Machine-learning estimates, not calculations

formula, symmetry, system, theory, result
wurtzite GaN, -, complex of S substituting for N and the Ga monovacancy at nearest-neighbour separation, ML-predicted HSE06, neutral binding energy 4.02 eV
α-Al2O3, R-3c, Nb_Al substitutional defect as a nearest neighbour of Re at a site normally held by Al, ML-estimated HSE06, charge-conserving binding energy for Nb_Al(+2) + Re_Al(+1) → Nb_Al–Re_Al(+3) -0.57 eV
zinc-blende GaAs, -, P replacing a Ga atom beside Mg on the Ga site, surrogate HSE06, reaction energy gain for Mg_Ga(-1) + P_Ga(0) → Mg_Ga–P_Ga(-1) 0.21 eV
C, Fd-3m, "extra, interstitial F atom beside a vacant C site", ML-estimated HSE06, neutral binding energy 5.77 eV
bixbyite In2O3, -, nearest-neighbor pair of a S_O substitution and magnesium in place of one indium atom, surrogate HSE06, binding energy for all-neutral constituents 1.2 eV
diamond cubic Si, Fd-3m, Au_Si-I_Si pair, ML-estimated HSE06, binding energy (positive if they attract) (between neutral defects) 2.41 eV
zinc-blende GaSb, -, nearest-neighbor pair of a P_Ga substitution and a F_Sb substitution, ML-predicted HSE06, charge-conserving binding energy for F_Sb(-2) + P_Ga(0) → F_Sb–P_Ga(-2) 1.3 eV
HfZrO4, Pc, "Fe_Zr-Mg_Zr complex, an ordered alloy", ML-HSE06, reaction energy gain for Fe_Zr(-1) + Mg_Zr(-2) → Fe_Zr–Mg_Zr(-3) -0.17 eV
zinc-blende CdTe, -, beryllium atom at an interstitial site beside rhenium on the cadmium site, surrogate HSE06, binding energy of the +3 complex -0.54 eV
m-HfO2, -, Cu on Hf's site next to Na on Hf's site, surrogate HSE06, binding energy (positive if they attract) (between neutral defects) 1.27 eV
beta-Ga2O3, -, Be_Ga substitutional defect immediately neighbouring a single O interstitial, estimated HSE06, binding energy for E_F pinned at the host's own trapped hole's level 1.12 eV
anatase TiO2, -, Be on Ti's site next to interstitial N, surrogate HSE06, binding energy with the Fermi level at mid-gap 2.14 eV
wurtzite BeO, P63mc, single Ga atom replacing Be and the V_Be defect side by side, ML-HSE06, binding energy when E_F lies at mid-gap 1.55 eV
α-quartz SiO2, P3221, Hf on the Si site paired with a Na_Si substitution, ML-HSE06, association energy for Hf_Si(0) + Na_Si(-3) → Hf_Si–Na_Si(-3) 0.24 eV
3C-SiC, -, B on the Si site paired with a F atom at an interstitial site, ML-predicted HSE06, binding energy (positive if they attract) (between neutral defects) 3.23 eV
germanium, -, complex of a Te atom occupying a Ge site and substitutional Te on the Ge sublattice, ML-HSE06, binding energy (positive if they attract) (Te_Ge(+2) + Te_Ge(+2) + 2 e⁻ → Te_Ge–Te_Ge(+2)) -0.13 eV
cubic CeO2, -, Mg at a Ce site beside substitutional Ba on the Ce sublattice, ML-predicted HSE06, charge-conserving binding energy for Ba_Ce(-1) + Mg_Ce(0) → Ba_Ce–Mg_Ce(-1) 1.32 eV
sinoite (Si2N2O), -, magnesium at a silicon site next to a N_O substitution, estimated HSE06, binding energy (positive if they attract) (Mg_Si(-2) + N_O(0) → Mg_Si–N_O(-2)) -0.07 eV
wurtzite ZnO, P63mc, Be at a Zn site next to Ca at a Zn site, ML-HSE06, charge-conserving binding energy for Be_Zn(0) + Ca_Zn(0) → Be_Zn–Ca_Zn(0) 0.18 eV
"In0.5Ga0.5As, with In and Ga in alternate (001) planes (the real alloy is mostly random)", -, Sc on In's site next to interstitial F, ML-estimated HSE06, energy released by the reaction Sc_In(0) + F_i(+1) → Sc_In–F_i(+1) 0.33 eV
zircon-type HfSiO4, -, Al_Si substitutional defect immediately neighbouring Mg on the Hf sublattice, ML-estimated HSE06, fixed-charge binding energy for Al_Si(-1) + Mg_Hf(-2) → Al_Si–Mg_Hf(-3) -0.74 eV
zinc-blende GaP, -, Ca on Ga's site next to Si on Ga's site, ML-predicted HSE06, binding energy (positive if they attract) (between neutral defects) 2.7 eV
monoclinic ZrO2, P21/c, nearest-neighbour configuration of one Ga atom in place of a host Zr atom and Sn occupying one Zr site, ML-predicted HSE06, binding energy of the 0 complex 0.19 eV
bixbyite Y2O3, -, one Mg atom in place of a host Y atom as a nearest neighbour of substitutional Ba on the Y site, estimated HSE06, binding energy evaluated at the conduction band's bottom 0.08 eV
molybdenite (MoS2), P63/mmc, Ag substituting for Mo immediately neighbouring N at a site normally held by S, estimated HSE06, binding energy of the pair in charge state -3 -0.56 eV
zinc-blende InP, -, complex of C on the P site and a F atom at an interstitial site, ML-estimated HSE06, energy gain upon C_P(-1) + F_i(-1) → C_P–F_i(-2) -0.25 eV
β-Si3N4, -, Ag on Si's site next to Zr on Si's site, ML-estimated HSE06, neutral complex dissociation energy 0.34 eV
"crystalline InGaZnO4, with Ga and Zn ordered in rows", -, first-neighbour pair formed by Zr on the Ga sublattice and the S-on-O substitution, estimated HSE06, "complex binding energy, S_O(+2) + Zr_Ga(+1) → S_O–Zr_Ga(+3) -0.69 eV"
wurtzite AlN, P63mc, vacancy left by a missing Al atom next to Co at an interstitial site, estimated HSE06, equilibrium binding energy at the valence band's top 2.17 eV